Estimates for ideal, clean interfaces

ML-estimated r²SCAN+rVV10 predicts that P42/n Zr3Si(100) on F-43m GaAs(100) (remark: this method failed a lab check: work of separation) has a work of separation of 3.2 J/m².

ML-estimated r²SCAN+rVV10 predicts that cubic SmRh(110)/tetragonal CuAu(001) has a work of separation of 3.2 J/m².

ML-estimated r²SCAN+rVV10 predicts that a film of Y(0001) on SiC(11$\bar{2}$0) (4H type) (remark: this method failed its lab check) has a work of separation of 3.3 J/m².

ML-estimated r²SCAN+rVV10 predicts that hexagonal Hf$_{3}$Al$_{3}$C$_{5}$(0001)/orthorhombic Rh$_{2}$S$_{3}$(001) (remark: this method failed a lab check: work of separation) has a work of separation of 2.7 J/m².

ML-estimated r²SCAN+rVV10 gives P63/mmc Cd(0001) on R-3m RbLaO2(10-14) (remark: this method failed a lab check: work of separation) a work of separation of 0.6 J/m².

ML-estimated r²SCAN+rVV10 gives Cmcm YSi(001) on P-6m2 LiPd(10-10) a work of separation of 3 J/m².

ML-estimated r²SCAN+rVV10 predicts that rhombohedral TlSbTe$_{2}$(0001)/cubic C(111) has a work of separation of 1.1 J/m².

ML-estimated r²SCAN+rVV10 predicts that a film of Sc(0001) on CrB-type TaB(101) (remark: this method has passed no lab check, and failed one on pairs that react) has a work of separation of 3.7 J/m².

ML-estimated r²SCAN+rVV10 gives cubic VIr$_{3}$(100)/monoclinic TiS$_{3}$(001) (remark: this method failed a lab check: work of separation) a work of separation of 2.7 J/m².

ML-estimated r²SCAN+rVV10 gives a film of Sr(001) on Al-terminated aluminium diboride-type AlB$_{2}$(0001) (remark: this method has passed no lab check, and failed one on pairs that react) a work of separation of 1.4 J/m².

ML-estimated r²SCAN+rVV10 gives a film of TiN(001) on ilmenite-type MgTiO$_{3}$(0001) (remark: this method failed a lab check: a work of adhesion's change between two substrates) a work of separation of 0.9 J/m².

ML-estimated r²SCAN+rVV10 gives a film of Mg(0001) on baryte-type BaSO$_{4}$(100) (remark: this method failed a lab check: a work of adhesion's change between two substrates) a work of separation of 0.6 J/m².